crystal, space group, system, theory, remark, E(+1/0) - E_VBM [eV]
Zn3BeO4, Pmn21, Al_{Zn} center, ML-DD-RSH-CAM, further charges may be stable, 5.04